Surrogate-model predictions

1. P63/mmc Hf2S(10-10) on Fm-3m Al(100): ML-predicted r²SCAN+rVV10 interfacial work of separation 2.03 J/m^2
2. cubic PdGa(100) grown on cubic Rb<sub>2</sub>SnCl<sub>6</sub>(100): ML-predicted r²SCAN+rVV10 (remark: this method failed a lab check: work of separation) interfacial work of separation 0.31 J/m^2